# Properties predicted by machine learning for possibly hypothetical materials (not calculations)

- Ca3PrZn6O4 [Pnma], (100) slab: an ML model of the study of adsorption in HSE06 (starting from r2SCAN's structures) HSE06 adsorption energy of H -0.54 eV
- Ca2TiO4 [Fd-3m], (111) surface: ML-r2SCAN adsorption energy of OH calculated with the r²SCAN functional 0.07 eV
- ScTi [Pmmn], (112) slab: ML-BEEF-vdW, on RPBE's structures E_ads(N) from BEEF-vdW -3.38 eV
- YFe6Ta6 [Immm], (010) slab: ML-r2SCAN DFT-r2SCAN adsorption energy of atomic hydrogen -1.07 eV